Surrogate-model predictions

{"formula": "monoclinic IGZO", "sg": "P2/m", "case": "strontium-vacancy pair (Sr_Ga–v_In), ordered alloy", "xc": "ML-estimated hybrid DFT (HSE06)", "remark": "shallow levels aren't counted", "ε(1+/0) − Ev [eV]": 0.68}
{"formula": "c-silicon", "case": "phosphorus-lithium pair (P_Si–Li_i)", "xc": "surrogate hybrid DFT (HSE06)", "remark": "shallow levels aren't counted", "ε(2+/0) − Ev [eV]": 0.87}
{"formula": "monoclinic hafnium oxide", "case": "calcium-silicon pair (Ca_Hf–Si_O)", "xc": "ML-predicted hybrid DFT (HSE06)", "pairing energy for (Ca_Hf-Si_O)′′′ formed from Ca_Hf′′ + Si_O′ (> 0 is attractive) [eV]": -0.14}
{"formula": "2H-molybdenum disulfide", "case": "lanthanum-selenium pair (La_Mo–Se_S)", "xc": "estimated hybrid DFT (HSE06)", "pairing energy for neutral pair from neutral constituents (> 0 is attractive) [eV]": 0.03}
{"formula": "monoclinic HZO", "sg": "Pc", "case": "silver-gallium pair (Ag_Zr–Ga_Hf), ordered alloy", "xc": "ML-predicted hybrid DFT (HSE06)", "remark": "shallow levels aren't counted", "Ec − ε(2-/3-) [eV]": 3.71}
{"formula": "4H-SiC", "sg": "P63mc", "case": "F on C's site next to interstitial C", "xc": "ML-predicted hybrid DFT (HSE06)", "pairing energy for (F_C-C_i)^• formed from F_C^• + C_i^× (> 0 is attractive) [eV]": 4.32}
{"formula": "zinc-blende gallium phosphide", "sg": "F-43m", "case": "diffusion of interstitial cobalt, 2+ charge state", "xc": "ML-estimated DFT (r2SCAN)", "migration barrier [eV]": 0.72}
{"formula": "α-quartz SiO2", "sg": "P3221", "case": "Fe on Si's site next to interstitial K", "xc": "estimated hybrid DFT (HSE06)", "remark": "shallow levels aren't counted", "ε(0/2-) − Ev [eV]": 7.2}
{"formula": "theta-Al2O3", "sg": "C2/m", "case": "Na on Al's site next to Y on Al's site", "xc": "estimated hybrid DFT (HSE06)", "pairing energy for neutral pair from neutral constituents (> 0 is attractive) [eV]": 0.38}
{"formula": "zinc-blende SiGe", "case": "arsenic-sulfur pair (As_Si–S_Si), ordered alloy", "xc": "ML-predicted hybrid DFT (HSE06)", "remark": "shallow levels aren't counted", "Ec − ε(3+/2+) [eV]": 1.01}
{"formula": "cubic Sc2O3", "sg": "Ia-3", "case": "Li on Sc's site next to N on O's site", "xc": "ML-estimated hybrid DFT (HSE06)", "remark": "shallow levels aren't counted", "ε(1+/0) − Ev [eV]": 2.27}
{"formula": "MgO", "sg": "Fm-3m", "case": "Cu on Mg's site next to Zr on Mg's site", "xc": "ML-hybrid DFT (HSE06)", "pairing energy for (Cu_Mg-Zr_Mg)^× formed from Cu_Mg′ + Zr_Mg^• (> 0 is attractive) [eV]": 0.78}
{"formula": "β-gallium oxide", "case": "calcium-nickel pair (Ca_Ga–Ni_i)", "xc": "ML-estimated hybrid DFT (HSE06)", "pairing energy for (Ca_Ga-Ni_i)^• formed from Ca_Ga′ + Ni_i^•• (> 0 is attractive) [eV]": 1.1}
{"formula": "cubic yttrium oxide", "case": "hafnium-carbon pair (Hf_Y–C_i)", "xc": "ML-hybrid DFT (HSE06)", "remark": "shallow levels aren't counted", "ε(5+/3+) − Ev [eV]": 2.02}
{"formula": "α-SnO", "sg": "P4/nmm", "case": "Cu on Sn's site next to Mg on Sn's site", "xc": "ML-predicted hybrid DFT (HSE06)", "pairing energy for (Cu_Sn-Mg_Sn)^× formed from Cu_Sn^× + Mg_Sn^× (> 0 is attractive) [eV]": 0.23}
{"formula": "rhombohedral lithium tantalate", "sg": "R3c", "case": "diffusion of interstitial manganese, 2+ charge state", "xc": "ML-predicted DFT (r2SCAN)", "migration barrier [eV]": 1.44}
{"formula": "sinoite (disilicon dinitride oxide)", "case": "magnesium-potassium pair (Mg_Si–K_i)", "xc": "estimated hybrid DFT (HSE06)", "remark": "shallow levels aren't counted", "ε(1-/3-) − Ev [eV]": 6.51}
{"formula": "argutite (germanium dioxide)", "case": "tantalum-cobalt pair (Ta_Ge–Co_i)", "xc": "surrogate hybrid DFT (HSE06)", "pairing energy for (Ta_Ge-Co_i)^•• formed from Ta_Ge^• + Co_i^• (> 0 is attractive) [eV]": -0.25}
{"formula": "bixbyite indium oxide", "sg": "Ia-3", "case": "hydrogen-manganese pair (H_i–Mn_i)", "xc": "ML-hybrid DFT (HSE06)", "pairing energy for (H_i-Mn_i)^••• formed from H_i^• + Mn_i^•• (> 0 is attractive) [eV]": -0.52}
{"formula": "CdTe", "sg": "F-43m", "case": "Hf migration by the vacancy mechanism, zinc-blende, on Cd's site, paired with a vacancy of Cd, charge -2", "xc": "ML-hybrid DFT (HSE06)", "migration barrier [eV]": 1.45}
{"formula": "anatase titanium dioxide", "case": "lanthanum-rhenium pair (La_Ti–Re_Ti)", "xc": "estimated hybrid DFT (HSE06)", "remark": "shallow levels aren't counted", "ε(0/1-) − Ev [eV]": 3.58}
{"formula": "zinc-blende GaAs", "sg": "F-43m", "case": "Si on Ga's site next to interstitial Ni", "xc": "ML-hybrid DFT (HSE06)", "pairing energy for (Si_Ga-Ni_i)^• formed from Si_Ga^• + Ni_i^× (> 0 is attractive) [eV]": 0.1}
{"formula": "rhombohedral perovskite lanthanum aluminate", "case": "boron-copper pair (B_La–Cu_i)", "xc": "ML-predicted hybrid DFT (HSE06)", "remark": "shallow levels aren't counted", "ε(4+/3+) − Ev [eV]": 0.15}
{"formula": "wurtzite gallium nitride", "sg": "P6_3mc", "case": "chlorine-beryllium pair (Cl_N–Be_i)", "xc": "surrogate hybrid DFT (HSE06)", "pairing energy for (Cl_N-Be_i)^•• formed from Cl_N^× + Be_i^•• (> 0 is attractive) [eV]": 0.31}
{"formula": "monoclinic zirconia", "sg": "P2_1/c", "case": "indium-tungsten pair (In_Zr–W_Zr)", "xc": "ML-estimated hybrid DFT (HSE06)", "pairing energy for (In_Zr-W_Zr)′′ formed from In_Zr′ + W_Zr′ (> 0 is attractive) [eV]": -0.11}
{"formula": "2H-aluminum nitride", "case": "strontium-titanium pair (Sr_Al–Ti_Al)", "xc": "estimated hybrid DFT (HSE06)", "pairing energy for (Sr_Al-Ti_Al)^× formed from Sr_Al′ + Ti_Al^• (> 0 is attractive) [eV]": 0.84}
{"formula": "orthorhombic nickel monosilicide", "sg": "Pnma", "case": "sodium–vacancy pair moving on the nickel sublattice", "xc": "ML-DFT (r2SCAN)", "migration barrier [eV]": 2.56}
{"formula": "BN", "sg": "F-43m", "case": "Re on B's site next to W on B's site", "xc": "ML-predicted hybrid DFT (HSE06)", "pairing energy for neutral pair from neutral constituents (> 0 is attractive) [eV]": 2.04}
{"formula": "C", "sg": "Fd-3m", "case": "Al on C's site next to interstitial Li", "xc": "ML-predicted hybrid DFT (HSE06)", "pairing energy for (Al_C-Li_i)^• formed from Al_C^× + Li_i^• (> 0 is attractive) [eV]": 1.33}
{"formula": "Cu2O", "sg": "Pn-3m", "case": "interstitial F next to interstitial N", "xc": "surrogate hybrid DFT (HSE06)", "pairing energy for neutral pair from neutral constituents (> 0 is attractive) [eV]": 1.65}
{"formula": "zinc-blende indium phosphide", "sg": "F-43m", "case": "oxygen-yttrium pair (O_P–Y_In)", "xc": "ML-hybrid DFT (HSE06)", "pairing energy for Fermi energy at the valence band edge (> 0 is attractive) [eV]": 0.6}
{"formula": "zircon-type hafnium silicate", "case": "indium-tin pair (In_Hf–Sn_Hf)", "xc": "ML-estimated hybrid DFT (HSE06)", "remark": "shallow levels aren't counted", "ε(0/1-) − Ev [eV]": 0.51}